Machine-learning estimates, not calculations

Calculations on the Sc_Si-O_i pair in 4H-SiC with ML-predicted HSE06 yield a pair binding energy at total charge -1 of 0.73 eV.
With surrogate HSE06, we obtain for Y in place of one Si atom paired with a K interstitial in α-quartz SiO2 (P3221) a binding energy (positive if they attract) (Y_Si(0) + K_i(+1) → Y_Si–K_i(+1)) of 0.83 eV.
Calculations on a complex of substitutional Be on the Mo sublattice and a P atom occupying a S site in molybdenite (MoS2) (P63/mmc) with ML-estimated HSE06 yield a binding energy (positive if they attract) (Be_Mo(0) + P_S(-1) + 2 h⁺ → Be_Mo–P_S(+1)) of 1.38 eV.
With estimated HSE06, we obtain for Si occupying one Ga site next to a vacant Ga site in wurtzite GaN a binding energy of the neutral pair of 2.66 eV.
Calculations on a nearest-neighbor pair of P at an O site and Al substituting for Ga in β-Ga2O3 with estimated HSE06 yield a binding energy (positive if they attract) (Al_Ga(0) + P_O(-1) → Al_Ga–P_O(-1)) of -0.27 eV.
Calculations on Ba on Hf's site next to Mn on Hf's site in monoclinic HfO2 with estimated HSE06 yield a neutral-state association energy of 1.22 eV.
With surrogate HSE06, we obtain for a complex of a barium atom occupying a magnesium site and a potassium atom occupying a magnesium site in MgO (Fm-3m) a binding energy associated with Ba_Mg(+1) + K_Mg(+1) → Ba_Mg–K_Mg(+2) of 0.3 eV.
With ML-predicted HSE06, we obtain for Ta occupying one Al site paired with C on the Al sublattice at nearest-neighbour distance in alpha-Al2O3 (R-3c) a binding energy (positive if they attract) (C_Al(+1) + Ta_Al(+2) → C_Al–Ta_Al(+3)) of 0.56 eV.